Estimated by a model fitted to DFT

ML-r²SCAN+rVV10 gives hexagonal MnSb(10-10) on tetragonal BaMoO4(001) (remark: this method failed a lab check: work of separation) a work of separation of 0.36 J/m². ML-r²SCAN+rVV10 gives monoclinic CoGe(110) on B2 HoMg(100) a work of separation of 3.25 J/m². ML-r²SCAN+rVV10 predicts that tetragonal NiSi3P4(100) on rock-salt KF(100) has a work of separation of 0.22 J/m². ML-r²SCAN+rVV10 gives NbN(001) (rock salt structure) covered by CuZn(110) (remark: this method has passed no lab check, and failed one on pairs that react) a work of separation of 1.81 J/m². ML-r²SCAN+rVV10 gives L12 VIr3(111) on cubic MgSe(100) (remark: this method failed a lab check: work of separation) a work of separation of 1.42 J/m². ML-r²SCAN+rVV10 predicts that orthorhombic HfSi(001) on bcc Ta(100) has a work of separation of 4 J/m². ML-r²SCAN+rVV10 predicts that cubic TiIr3(111) on cubic LaZn(110) has a work of separation of 3.53 J/m². ML-r²SCAN+rVV10 gives R-3 ZnPdF6(0001) on R-3m Ba3P2O8(0001) a work of separation of 0.8 J/m². ML-r²SCAN+rVV10 predicts that perovskite Ti3AlC(111) on hexagonal NbN(10-10) has a work of separation of 4.01 J/m². ML-r²SCAN+rVV10 predicts that monoclinic CoGe(001) on cubic Sc3InN(110) has a work of separation of 3.37 J/m². ML-r²SCAN+rVV10 predicts that cubic CoSi(111) on bcc Na(111) has a work of separation of 1.78 J/m². ML-r²SCAN+rVV10 gives bcc W(110) on rhombohedral LaCuO3(11-20) a work of separation of 4.6 J/m².